Machine-learning estimates, not calculations

ML-predicted r2SCAN+rVV10 predicts that Ir(111) deposited on V-terminated V₂AlC(0001) (remark: this method has passed no lab check, and failed one on pairs that react) has a work of separation of 6.29 J/m². ML-predicted r2SCAN+rVV10 predicts that R-3m KPrO2(10-14) on P212121 BaSiO3(001) has a work of separation of 0.66 J/m². ML-predicted r2SCAN+rVV10 predicts that TaS₂(0001)/Nb₄AlC₃(0001) has a work of separation of 2.86 J/m². ML-predicted r2SCAN+rVV10 gives Pbcn V2C(110) on P63/mmc Os(0001) a work of separation of 5.63 J/m². ML-predicted r2SCAN+rVV10 gives NbAs(103)/ScB₂(11-20) a work of separation of 2.57 J/m². ML-predicted r2SCAN+rVV10 gives Fm-3m Ca(100) on Fm-3m Ag(100) a work of separation of 1.68 J/m². ML-predicted r2SCAN+rVV10 gives Al(111)/Pt₆Si₅(001) a work of separation of 2.97 J/m². ML-predicted r2SCAN+rVV10 gives Ru(10-10)/HfSi₂(021) a work of separation of 4.82 J/m². ML-predicted r2SCAN+rVV10 predicts that TiAl(101) deposited on TiB(210) (remark: this method has passed no lab check, and failed one on pairs that react) has a work of separation of 4.02 J/m². ML-predicted r2SCAN+rVV10 predicts that Fm-3m Rh(111) on P6/mmm YbSi2(10-11) has a work of separation of 3.81 J/m². ML-predicted r2SCAN+rVV10 predicts that P63/mmc LiO(11-20) on Fm-3m K2Se(110) has a work of separation of 0.92 J/m². ML-predicted r2SCAN+rVV10 predicts that IrO₂(110)/HoS(100) has a work of separation of 3.1 J/m². ML-predicted r2SCAN+rVV10 predicts that TaP(101)/TaC(100) has a work of separation of 2.24 J/m². ML-predicted r2SCAN+rVV10 gives TaGe₂(0001)/SrIn₂P₂(0001) (remark: this method failed a lab check: work of separation) a work of separation of 1.98 J/m². ML-predicted r2SCAN+rVV10 predicts that Ni(111) deposited on Si-terminated RuSi(111) (remark: this method has passed no lab check, and failed one on pairs that react) has a work of separation of 4.02 J/m². ML-predicted r2SCAN+rVV10 gives P21/c MoO2(010) on Fd-3m ZrW2(111) a work of separation of 4.06 J/m². ML-predicted r2SCAN+rVV10 gives R32 Ni3Se2(11-20) on Pa-3 PdAs2(110) a work of separation of 2.61 J/m². ML-predicted r2SCAN+rVV10 predicts that Dy(0001)/Hf₂Ge(101) has a work of separation of 2.73 J/m². ML-predicted r2SCAN+rVV10 predicts that P-62m Pd2Ge(10-10) on Im-3m Li(110) has a work of separation of 2.3 J/m². ML-predicted r2SCAN+rVV10 gives NiB(111)/CuGaS₂(101) (remark: this method failed a lab check: work of separation) a work of separation of 1.04 J/m². ML-predicted r2SCAN+rVV10 gives Ti₂GaN(0001)/RbCl(110) (remark: this method failed a lab check: work of separation) a work of separation of 0.45 J/m². ML-predicted r2SCAN+rVV10 gives La(001) deposited on rutile-type SiO₂(110) (remark: this method failed a lab check: a work of adhesion's change between two substrates) a work of separation of 1.71 J/m². ML-predicted r2SCAN+rVV10 gives Ta(110) deposited on B-terminated ScB₂(11−21) (remark: this method has passed no lab check, and failed one on pairs that react) a work of separation of 5.24 J/m². ML-predicted r2SCAN+rVV10 gives R-3m Ba3Nb2O8(01-12) on P21/c Ba2Bi2O5(100) a work of separation of 0.92 J/m².